Learned estimates of DFT results for materials that may not exist

| formula | space group | system | theory | work function φ [eV] |
|---|---|---|---|---|
| ordered ZrGe0.5Si1.5(001) slab | Pmma | - | ML-DFT-r2SCAN | 4.58 |
| Ag2OF(0001) slab | P-3m1 | - | ML-DFT-r2SCAN | 6.67 |
| Sc2Fe(21-1) slab | P-1 | - | ML-DFT-r2SCAN | 3.18 |
| Hf2W(100) slab | I4/mcm | - | ML-DFT-r2SCAN | 3.53 |
| Y4ScAl2(10-17) slab | R-3m | - | ML-DFT-r2SCAN | 3.23 |
| Ba3Sc2Sb4(31-3) slab | C2/m | - | ML-r²SCAN+rVV10 | 3.38 |
| V5Fe6Ga | Immm | (100) surface | ML-r²SCAN+rVV10 | 4.61 |
| TiMo2Cr | F-43m | (100) surface | ML-DFT-r2SCAN | 3.69 |
| PtSnP | P21/c | (210) surface | ML-DFT-r2SCAN | 4.72 |
| Th3P2(11-26) slab | R-3c | - | ML-DFT-r2SCAN | 2.98 |
| K3Sn2(111) slab | C2/c | - | ML-r²SCAN+rVV10 | 2.06 |
| Nb4RuP(211) slab | P4/mcc | - | ML-DFT-r2SCAN | 4.11 |